ML-HSE06 hybrid DFT predicts that La3In5O12 in Ia-3d has an optical permittivity ε_opt of 4.0.

ML-r2SCAN meta-GGA gives the a-SiO2/a-HfO2 heterostructure with a ternary oxide interlayer of 75 cation% Pm and 25 cation% Sm (remark: a learned potential made the glass; this method failed a lab check; the HfO2 is largely crystalline) a gate threshold voltage shift of -0.54 V.

ML-r2SCAN meta-GGA gives the Te impurity in Mo at T = 600 K an intergranular segregation free energy of -1.4 eV.

ML-r²SCAN+rVV10 gives Na8MoW3O16 in Pc a bulk modulus B0 of 50 GPa.

ML-GW (G0W0@r²SCAN) gives Cs6Rb2HfSnO8 in P21 an estimated VBM–CBM gap of 4.8 eV.

ML-HSE06 hybrid DFT gives ScCrF6 in Fm-3m an optical permittivity ε_opt of 2.2.

ML-r2SCAN meta-GGA predicts that K2Au2Zn in I4/mmm has a bulk modulus B0 of 26 GPa.

ML-r2SCAN meta-GGA predicts that NiPbAs in Pmn21 has a bulk modulus B0 of 82 GPa.

ML-r2SCAN meta-GGA gives BTeO2(NO3) in Pbcn a hole effective mass mp* of 2.4 m₀.

ML-r2SCAN meta-GGA gives a-SiO2/a-HfO2 (oxide layer: 50% Gd + 50% Sc, 3.6×10¹⁴ cations/cm²) (remark: a learned potential made the glass; this method failed a lab check; the HfO2 is largely crystalline) a gate threshold voltage shift of -0.30 V.

ML-r²SCAN+U gives RbTlMo2O8 in P21/c an electron effective mass m* of 5 m₀.

ML-r2SCAN meta-GGA gives a CuLa electrode on a-SiO2 (remark: a learned potential made the glass; this method failed a lab check) an EWF of 3.1 eV.

ML-r2SCAN meta-GGA gives Ba2Tl2H8PtO6 in Pna21 a hole effective mass mp* of 3 m₀.

ML-r2SCAN meta-GGA predicts that Y2Ta2Ga2PdPt11 in P4mm has a shear modulus μ of 79 GPa.

ML-r²SCAN+rVV10 gives the (10-12) facet of Nb2CuN in P63/mmc a specific surface energy of 2.4 J/m².

ML-r2SCAN meta-GGA predicts that K4GeI6 in R-3c has a r2SCAN high-frequency relative permittivity of 3.7.